Crystal & Space group & Functional & Formation energy per atom [eV atom⁻¹] \\
\hline
WLa$_{7}$Mo$_{12}$O$_{48}$ & #1 & ML-r2SCAN & -2.63 \\
ordered K$_{1.5}$Na$_{0.5}$ThO$_{3}$ & #15 & ML-r2SCAN & -2.80 \\